Machine-learning estimates, not calculations

surrogate r²SCAN+rVV10 predicts that HgF2(110) [Fm-3m] grown on GdScO3(100) [Pnma] has an interfacial work of separation of 2.5 J m⁻². surrogate r²SCAN+rVV10 predicts that 6H SiC(0001)B grown on WS2(0001) [P63/mmc] has an interfacial work of separation of 0.6 J m⁻². surrogate r²SCAN+rVV10 gives V5Si3(110) [I4/mcm] grown on MgAu(111) [Pm-3m] an interfacial work of separation of 2.7 J m⁻². surrogate r²SCAN+rVV10 predicts that CoAl(110) on N-ended Ta2N(−12−11) (ε-Fe2N structure) (remark: this method has passed no lab check, and failed one on pairs that react) has an interfacial work of separation of 3.6 J m⁻².